Crystal; Symmetry; System; Method; Remark; Result
AlAs0.5625Sb0.4375/In0.3125Ga0.6875As on InP(110); -; -; ML-HSE06+SOC; this method failed a lab check; conduction band discontinuity ΔEc (positive if higher in the second layer) -0.9 eV
Mo3Ru electrode on amorphous SiO2; -; -; ML-r2SCAN; a learned potential made the glass; unrelaxed work of separation 1.6 J/m^2
K3Li3(LaO3)2; R-3c; -; ML-r2SCAN0; -; estimated bandgap energy 6.0 eV
Sn2Yb2O7 pyrochlore; -; Vac_O migration, ion charge: -2, path: the easiest; ML-r2SCAN on a learned potential's paths; -; migration barrier 0.8 eV
Rh2Si3Se3; R-3; Sb on Se's site; ML-DD-RSH-CAM; further charges may be stable; transition level ε(+/0) measured from the VBM 0.0 eV
BiCuO3; #56; -; ML-r2SCAN+rVV10; -; bulk modulus B0 67 GPa
Ra2Ca2Bi2O; I4/mmm; Ra migration by the interstitial mechanism, charge: 2, path: the easiest; ML-HSE06 on a learned potential's paths; -; migration barrier 0.8 eV
Ga3InP4; #215; In vacancy defect; ML-r2SCAN with HSE06 band edges; further charges may be stable; transition level ε(0/-) measured from the VBM 0.7 eV
Pb2Sc2ThC2S5O4; #9; -; ML-DD-r2SCANH with spin-orbit coupling; -; estimated bandgap energy 2.9 eV
Mg2BaSe3 (001) surface; #71; from the bulk band edges; ML-HSE06; -; ionisation energy 4.9 eV
In3NaRb2Te6; #69; -; ML-HSE06; -; estimated bandgap energy 1.6 eV
Os4HfHo; #186; -; ML-r2SCAN; 4f levels left out; estimated bandgap energy 0.0 eV
Th2Cu2Zn; P4/mbm; -; ML-r2SCAN; -; shear elastic modulus 26 GPa
AgBS2; C2/m; -; ML-r2SCAN+rVV10; -; shear elastic modulus 9 GPa
K2Si2Te5; Cmcm; -; ML-HSE06; -; estimated bandgap energy 2.0 eV
Li8Se (110) surface; #139; -; ML-r2SCAN; -; surface energy γ 0.4 J/m^2
film of tetragonal CdZnTe2(001) [zincblende (100)] on cubic Si(100), lattice match 3; -; -; ML-r2SCAN+rVV10 with HSE06 band edges; -; valence band discontinuity ΔEv (positive if higher in the film) -0.3 eV
CdK3PF10; #2; -; ML-HSE06; -; estimated bandgap energy 6.9 eV
PdNa2O2; #71; Mg substitutional on Na; ML-HSE06; further charges may be stable; transition level ε(+/0) measured from the VBM 2.2 eV
film of orthorhombic LaOS(111) on cubic ScAuSn(100); -; -; ML-r2SCAN+rVV10 with HSE06 band edges; -; valence band discontinuity ΔEv (positive if higher in the film) -1.4 eV
NaIn2UI6; R3; (10-17) surface; ML-r2SCAN+rVV10; -; surface energy γ 0.2 J/m^2
amorphous Te38La23Nb21Ti18 oxide; -; -; ML-r2SCAN; a learned potential made the glass; static dielectric constant ε0 22
NiIr2F8; C2/m; -; ML-r2SCAN+U; -; shear elastic modulus 28 GPa
Zr4ON; I41md; -; ML-HSE06; -; estimated bandgap energy 0.0 eV
Ti6Mn2Al4Ga5Ni; Cmmm; -; ML-r2SCAN; -; Drude plasma frequency 2.2 eV
double-layer GaTe; -; -; ML-r2SCAN+rVV10; this method failed a lab check; separation energy per unit area 0.23 J/m^2
RuAl(110) on LiNbO3(11−20) (lithium niobate structure); -; -; ML-r2SCAN+rVV10 with HSE06 band edges; -; Ec − EF at the interface 1.1 eV
Ir3Pd2RhY3; #189; -; ML-r2SCAN; -; Drude plasma frequency 3.2 eV
Pt2NiLa2; #12; -; ML-r2SCAN; -; bulk modulus B0 93 GPa
Si4Se7S; #193; -; ML-r2SCAN+rVV10; -; isotopically pure average lattice thermal conductivity at room temperature (r2SCAN, BTE) 2.9 W/m-K
MnSe2I2; C2/m; -; ML-HSE06; -; estimated bandgap energy 1.1 eV
SbAsSe3; #14; -; ML-HSE06; -; electronic dielectric constant 10